A fitted model's guesses for real and hypothetical materials (not calculations)

1. Fm-3m Cu(111) on R-3m LaOF(0001): ML-r2SCAN+rVV10 (remark: this method failed a lab check) ideal work of separation 0.60 J m⁻²
2. C2/m Ca3V2O8(11-2) on Fm-3m Rb2O(110): ML-r2SCAN+rVV10 (remark: this method failed a lab check) ideal work of separation 0.97 J m⁻²
3. Pm-3m NbRh3(110) on P63/mmc InSe(0001): ML-r2SCAN+rVV10 (remark: this method failed a lab check) ideal work of separation 1.66 J m⁻²
4. Zr (0001) [P6_3/mmc] with a Pd2Si (11-21) [P-62m] overlayer: ML-r2SCAN+rVV10 (remark: this method failed a lab check) ideal work of separation 3.94 J m⁻²